CI$_{2}$ (space group Pnma, orthorhombic); ML-r²SCAN+rVV10; bulk modulus 12.5 GPa
Y$_{3}$Zn$_{2}$ (space group P4/mbm, tetragonal), (100)-oriented surface; ML-r2SCAN; adsorption energy of S by r2SCAN -3.88 eV
FrLiWO$_{4}$ (space group I$\bar{4}$, tetragonal), (001)-oriented surface, from the bulk band edges; ML-HSE06; ionization energy 7.68 eV
Al$_{28}$GaFe$_{7}$Ir$_{7}$Pd$_{28}$ (space group I4/mmm, tetragonal); ML-r2SCAN; formation energy -0.75 eV/atom
calcium(001) coating on PdCoO$_{2}$(01$\bar{1}$1); ML-r²SCAN+rVV10 (remark: this method failed a lab check); work of separation 3.42 J/m²
Y$_{2}$RuGa$_{3}$ (space group P6$_{3}$/mmc, hexagonal); ML-r2SCAN; shear modulus 62 GPa
YNiH3 (space group Cmcm), (101) surface; ML-PBEsol; work function 3.51 eV
BaAg2SnSe4 (space group I222), As on Se's site; ML-HSE06 (remark: further charges may be stable); transition level above valence band (0/-1) 0.05 eV